the a-Al2O3/crystalline MoC interface, with 4.5 O/nm² at the interface was studied in ML-r²SCAN (remark: a learned potential made the glass; this method failed a lab check), where its metal gate effective work function equals 4.53 eV.
Within ML-r²SCAN, Tc3Cr on amorphous Al2O3 (remark: a learned potential made the glass; this method failed a lab check) is found to have a metal gate effective work function of 4.19 eV.
crystalline ZrC on amorphous Al2O3 was studied in ML-r²SCAN (remark: a learned potential made the glass; this method failed a lab check), where its metal gate effective work function equals 4.32 eV.
the a-ZrO2/Pt3Ba interface was studied in ML-r²SCAN (remark: a learned potential made the glass; this method failed a lab check), where its metal gate effective work function equals 3.87 eV.
Within ML-r²SCAN, W3Be on amorphous ZrO2 (remark: a learned potential made the glass; this method failed a lab check) is found to have a metal gate effective work function of 4.03 eV.
Ti3Ga on amorphous HfSiO4 was studied in ML-r²SCAN (remark: a learned potential made the glass; this method failed a lab check), where its metal gate effective work function equals 3.98 eV.
the a-Al2O3/crystalline NbTiN2 interface, with 7 O/nm² at the interface was studied in ML-r²SCAN (remark: a learned potential made the glass; this method failed a lab check), where its metal gate effective work function equals 5.89 eV.
the a-HfO2/crystalline TaInC2 interface was studied in ML-r²SCAN (remark: a learned potential made the glass; this method failed a lab check), where its metal gate effective work function equals 4.44 eV.
the a-HfO2/ScNb interface was studied in ML-r²SCAN (remark: a learned potential made the glass; this method failed a lab check), where its metal gate effective work function equals 3.37 eV.
the a-HfSiO4/ScZr interface was studied in ML-r²SCAN (remark: a learned potential made the glass; this method failed a lab check), where its metal gate effective work function equals 3.77 eV.
the a-HfSiO4/AlSr interface, with 7 O/nm² at the interface was studied in ML-r²SCAN (remark: a learned potential made the glass; this method failed a lab check), where its metal gate effective work function equals 3.62 eV.
the a-SiO2/Au3Cu interface was studied in ML-r²SCAN (remark: a learned potential made the glass; this method failed a lab check), where its metal gate effective work function equals 4.64 eV.
the a-SiO2/Sn3Ta interface was studied in ML-r²SCAN (remark: a learned potential made the glass; this method failed a lab check), where its metal gate effective work function equals 4.29 eV.
the a-HfO2/HfSr interface was studied in ML-r²SCAN (remark: a learned potential made the glass; this method failed a lab check), where its metal gate effective work function equals 3.26 eV.
Within ML-r²SCAN, the a-HfO2/FeSb interface (remark: a learned potential made the glass; this method failed a lab check) is found to have a metal gate effective work function of 4.65 eV.
the a-HfO2/Re3Ta interface was studied in ML-r²SCAN (remark: a learned potential made the glass; this method failed a lab check), where its metal gate effective work function equals 3.94 eV.